Estimates, from a fitted model

# ML-estimated volume per atom [Å³ per atom]
Nb3Zn: 17.17
KBSn8O8: 19.48
BaH2C6SO4: 12.60
TbRh2.97Fe0.03B: 14.47
Sr2Hf2N3: 16.97
AgFeI6Rb2: 38.2
KLiC6Cl6O7 [P-1]: 17.26
PrNi2O5: 11.27
Mg2LaInO5 [P63/mmc, No. 194]: 12.56
NbSi6C2Cl3O2: 18.12
LiRh2: 14.47
AsH6TiAg3F6: 11.88
W3O10: 13.70
SrH0.1Tl0.9: 33.4
Rb3Ge2Ru3O13: 15.58
PBi3O9: 14.23